According to ML-r2SCAN with HSE06 band edges, a Gd atom occupying a Ge lattice site in olivine-type calcium orthogermanate (Δμ at the growth limit of lowest defect ΔHf) (remark: further charges may be stable) has a formation energy with Fermi level in mid gap of 2.01 eV.
At the ML model of the study of a defect (r2SCAN+rVV10, against HSE06's band edges) level, calcium in an interstitial position (Ca_i) in C6Te5 (#15) (remark: further charges may be stable) shows a defect's formation energy in mid-gap, under the growth that favours it of 2.11 eV.
At the ML model of the study of a defect (r2SCAN, against HSE06's band edges) level, carbon in an interstitial position (C_i) in Cu2CdGeSeS3 (#8) (remark: further charges may be stable) shows a defect's formation energy in mid-gap, under the growth that favours it of 4.05 eV.
According to ML-r2SCAN with HSE06 band edges, Mg on Ga's site in Sr2GaNbO6 (I4/m) (in the growth that favours it most) (remark: further charges may be stable) has a formation energy with Fermi level in mid gap of -0.56 eV.
According to ML-r2SCAN with HSE06 band edges, a substitutional zinc impurity at the copper site (Zn_Cu) in SrCuSF (#129) (in the growth that favours it most) (remark: further charges may be stable) has a formation energy with Fermi level in mid gap of 1.43 eV.
At the ML-r2SCAN with HSE06 band edges level, a substitutional tantalum impurity at the gallium site (Ta_Ga) in Ga2Ti4O11 (#15) (in the growth that favours it most) (remark: further charges may be stable) shows a formation energy with Fermi level in mid gap of -2.18 eV.
According to ML-r2SCAN with HSE06 band edges, interstitial gallium (Ga_i) in Y7GaW2O18 (#15) (in the growth that favours it most) (remark: further charges may be stable) has a formation energy with Fermi level in mid gap of 0.43 eV.
At the ML-r2SCAN with HSE06 band edges level, a substitutional chlorine impurity at the oxygen site (Cl_O) in LiOsO3 (lithium osmate) (#167) (in the growth that favours it most) (remark: further charges may be stable) shows a formation energy with Fermi level in mid gap of 2.40 eV.
At the ML-r2SCAN+rVV10 with HSE06 band edges level, interstitial phosphorus (P_i) in ZnIn2SnP4 (#111) (in the growth that favours it most) (remark: further charges may be stable) shows a formation energy with Fermi level in mid gap of 2.54 eV.
According to ML-r2SCAN with HSE06 band edges, interstitial sulfur (S_i) in Rb2Y2TeS3 (#156) (in the growth that favours it most) (remark: further charges may be stable) has a formation energy with Fermi level in mid gap of 1.61 eV.
According to an ML model of the study of a defect (r2SCAN+rVV10, against HSE06's band edges), magnesium in an interstitial position (Mg_i) in BTe (#194) (remark: further charges may be stable) has a defect's formation energy in mid-gap, under the growth that favours it of 3.35 eV.
At the ML-r2SCAN+rVV10 with HSE06 band edges level, a substitutional niobium impurity at the tungsten site (Nb_W) in W2SeO3 (#6) (in the growth that favours it most) (remark: further charges may be stable) shows a formation energy with Fermi level in mid gap of 0.15 eV.
According to an ML model of the study of a defect (r2SCAN, against HSE06's band edges), a substitutional aluminum impurity at the titanium site (Al_Ti) in TiV2O7 (#205) (remark: further charges may be stable) has a defect's formation energy in mid-gap, under the growth that favours it of 0.82 eV.
At the ML-r2SCAN+rVV10 with HSE06 band edges level, a substitutional tin impurity at the selenium site (Sn_Se) in SbAs3Se6 (#11) (in the growth that favours it most) (remark: further charges may be stable) shows a formation energy with Fermi level in mid gap of 1.51 eV.
At the ML-r2SCAN with HSE06 band edges level, a substitutional niobium impurity at the boron site (Nb_B) in Ba8Al10O5(BO3)12 (#2) (in the growth that favours it most) (remark: further charges may be stable) shows a formation energy with Fermi level in mid gap of 2.06 eV.
According to ML-r2SCAN+rVV10 with HSE06 band edges, Dy on Sr's site in Sr5SnTe6 (C2/m) (in the growth that favours it most) (remark: further charges may be stable) has a formation energy with Fermi level in mid gap of 0.13 eV.
According to an ML model of the study of a defect (r2SCAN, against HSE06's band edges, with one trapped carrier's self-interaction removed), a substitutional antimony impurity at the germanium site (Sb_Ge) in Ca5Ge3O11 (#2) (remark: further charges may be stable) has a defect's formation energy in mid-gap, under the growth that favours it of 1.14 eV.
According to ML-r2SCAN+rVV10 with HSE06 band edges, Tc on Mg's site in Mg2CdSe3 (Cc) (in the growth that favours it most) (remark: further charges may be stable) has a formation energy with Fermi level in mid gap of 1.64 eV.
At the ML-r2SCAN+rVV10 with HSE06 band edges level, antisite silicon on the indium sublattice (Si_In) in K3In3Si2GeTe12 (#23) (in the growth that favours it most) (remark: further charges may be stable) shows a formation energy with Fermi level in mid gap of 0.39 eV.
At the ML-r2SCAN with HSE06 band edges level, an oxygen vacancy (V_O) in Hf3SiO8 (#2) (in the growth that favours it most) (remark: further charges may be stable) shows a formation energy with Fermi level in mid gap of 0.13 eV.
According to ML-r2SCAN with HSE06 band edges, Sr vacancy in SrLaAlO4 (Pca21) (in the growth that favours it most) (remark: further charges may be stable) has a formation energy with Fermi level in mid gap of 0.31 eV.
At the ML-r2SCAN+rVV10 with HSE06 band edges level, a barium vacancy (V_Ba) in BaCa5Se6 (#12) (in the growth that favours it most) (remark: further charges may be stable) shows a formation energy with Fermi level in mid gap of 0.40 eV.
At the ML-r2SCAN+rVV10 with HSE06 band edges level, antisite selenium on the cadmium sublattice (Se_Cd) in CdZn3Se4 (#31) (in the growth that favours it most) (remark: further charges may be stable) shows a formation energy with Fermi level in mid gap of 1.52 eV.
At the ML-r2SCAN with HSE06 band edges level, S on F's site in SrF2 (Fm-3m) (in the growth that favours it most) (remark: further charges may be stable) shows a formation energy with Fermi level in mid gap of 3.43 eV.